Machine-learning estimates, not calculations

[estimated r2SCAN+rVV10] Cmcm TaB(010) on Fd-3m Bi2Ru2O7(100): W_sep = 4.79 J m-2
[estimated r2SCAN+rVV10] Nb₃B₄ (001)/hexagonal Co (0001) interface: W_sep = 4.35 J m-2
[estimated r2SCAN+rVV10] Ti₂InN (0001)/NaCl (100) interface (remark: this method failed a lab check: work of separation): W_sep = 0.49 J m-2
[estimated r2SCAN+rVV10] ZrSi₂ (001)/LaNbO₄ (010) interface (remark: this method failed a lab check: work of separation): W_sep = 1.01 J m-2
[estimated r2SCAN+rVV10] YPt₂ (111)/ZrIr₃ (111) interface: W_sep = 4.13 J m-2
[estimated r2SCAN+rVV10] Ni (111) in contact with Ti₂N (111) (remark: this method has passed no lab check, and failed one on pairs that react): W_sep = 3.71 J m-2
[estimated r2SCAN+rVV10] K (110) in contact with TaSi₂ (0001) (remark: this method has passed no lab check, and failed one on pairs that react): W_sep = 0.97 J m-2
[estimated r2SCAN+rVV10] Au (100)/CaIn₂P₂ (0001) interface (remark: this method failed a lab check: work of separation): W_sep = 2.37 J m-2
[estimated r2SCAN+rVV10] Ti₂GaC (0001)/InGaP₂ (112) [zincblende (110)] interface (remark: this method failed a lab check: work of separation): W_sep = 3.25 J m-2
[estimated r2SCAN+rVV10] TmMg (100)/Sr₄As₂O (001) interface (remark: this method failed a lab check: work of separation): W_sep = 1.06 J m-2
[estimated r2SCAN+rVV10] TiSe (101̄0)/bcc W (110) interface: W_sep = 2.94 J m-2
[estimated r2SCAN+rVV10] La₂Si₂O₇ (001)/TiO₂ (101) (P4₂/mnm) interface: W_sep = 1.75 J m-2
[estimated r2SCAN+rVV10] MnPt (101)/Sr₂Si (010) interface (remark: this method failed a lab check: work of separation): W_sep = 2.11 J m-2
[estimated r2SCAN+rVV10] Cs₂O (0001)/RbSmS₂ (0001) interface: W_sep = 0.4 J m-2
[estimated r2SCAN+rVV10] NbGe₂ (101̄0)/tetragonal MoO₂ (100) interface: W_sep = 1.66 J m-2
[estimated r2SCAN+rVV10] Os (0001) in contact with TaC (110) (remark: this method has passed no lab check, and failed one on pairs that react): W_sep = 5.16 J m-2
[estimated r2SCAN+rVV10] Mg (101̄1)/VP (101̄0) interface: W_sep = 1.96 J m-2
[estimated r2SCAN+rVV10] Mo₃Ge (100)/Cu (111) interface: W_sep = 3.26 J m-2
[estimated r2SCAN+rVV10] TaSe₃ (001)/Mo₃B₂ (201) interface: W_sep = 1.79 J m-2
[estimated r2SCAN+rVV10] Pm-3n Nb3Sn(100) on I-4 Cu2ZnSnS4(001) (remark: this method failed a lab check: work of separation): W_sep = 2.88 J m-2
[estimated r2SCAN+rVV10] P63/mmc Ti3AlC2(0001) on R-3m SrCN2(01-12) (remark: this method failed a lab check: work of separation): W_sep = 1.38 J m-2
[estimated r2SCAN+rVV10] Ccce AuSn4(010) on P-3m1 Sc2C(01-11): W_sep = 1.8 J m-2
[estimated r2SCAN+rVV10] Be (0001) in contact with SrO (110) (remark: this method failed a lab check: a work of adhesion's change between two substrates): W_sep = 1.65 J m-2
[estimated r2SCAN+rVV10] Mo₂N (001)/PtGeSe (010) interface (remark: this method failed a lab check: work of separation): W_sep = 2.1 J m-2